Q: What does ML-r2SCAN give for amorphous indium scandium tantalum oxide (In0.4Sc0.3Ta0.3O1.8) (remark: a learned potential made the glass)?
A: The low-frequency dielectric constant is 18.9.

Q: What does ML-r2SCAN give for amorphous Zr50Sc46Co4 oxide (remark: a learned potential made the glass)?
A: The low-frequency dielectric constant is 22.5.

Task: estimate the ML-r2SCAN result for 46.7SiO2·27.2ZnO·8.7Al2O3·17.4TiO2 glass (remark: a learned potential made the glass).
Answer: low-frequency dielectric constant 8.1

Q: What does ML-r2SCAN give for a-Pb-Si-O (cation ratio Pb:Si = 93:7) (remark: a learned potential made the glass)?
A: The low-frequency dielectric constant is 18.9.